Task: estimate the ML-r2SCAN meta-GGA result for amorphous germanium yttrium aluminum oxide (Y/(Ge+Y+Al) = 0.36, Al/(Ge+Y+Al) = 0.08) (remark: a learned potential made the glass).
Answer: energy of formation -2.75 eV atom⁻¹

Task: estimate the ML-r2SCAN meta-GGA result for amorphous silicon magnesium aluminum oxide (Mg/(Si+Mg+Al) = 0.21, Al/(Si+Mg+Al) = 0.16) (remark: a learned potential made the glass).
Answer: energy of formation -2.95 eV atom⁻¹

Task: estimate the ML-r2SCAN meta-GGA result for amorphous silicon yttrium magnesium oxide (Y/(Si+Y+Mg) = 0.34, Mg/(Si+Y+Mg) = 0.16) (remark: a learned potential made the glass).
Answer: energy of formation -3.24 eV atom⁻¹

Q: What does ML-r2SCAN meta-GGA give for amorphous GeScON (32.9 at.% Ge, 4.9 at.% Sc, 40.4 at.% O and 21.8 at.% N) (remark: a learned potential made the glass)?
A: The energy of formation is -1.67 eV atom⁻¹.

Q: What does ML-r2SCAN+D3 give for amorphous As31S69 (remark: a learned potential made the glass)?
A: The energy of formation is -0.02 eV atom⁻¹.

Q: What does ML-r2SCAN meta-GGA give for amorphous As80Mg20 oxide (remark: a learned potential made the glass)?
A: The energy of formation is -2.03 eV atom⁻¹.

Task: estimate the ML-r2SCAN meta-GGA result for amorphous Si43Sc28Al24Ti5 oxynitride with 6% N (remark: a learned potential made the glass).
Answer: energy of formation -3.06 eV atom⁻¹

Q: What does ML-r2SCAN+D3 give for amorphous As15Ge11Se74 (remark: a learned potential made the glass)?
A: The energy of formation is -0.05 eV atom⁻¹.

Task: estimate the ML-r2SCAN+D3 result for amorphous Ge17Sb12Se58Te13 (remark: a learned potential made the glass).
Answer: energy of formation -0.13 eV atom⁻¹

Task: estimate the ML-r2SCAN+D3 result for amorphous Si17Bi19Te51Se13 (remark: a learned potential made the glass).
Answer: energy of formation -0.13 eV atom⁻¹

Task: estimate the ML-r2SCAN meta-GGA result for amorphous lanthanum silicon strontium oxide (Si/(La+Si+Sr) = 0.31, Sr/(La+Si+Sr) = 0.12) (remark: a learned potential made the glass).
Answer: energy of formation -3.44 eV atom⁻¹

Q: What does ML-r2SCAN meta-GGA give for amorphous As86Y14 oxynitride with 40% N (remark: a learned potential made the glass)?
A: The energy of formation is -1.42 eV atom⁻¹.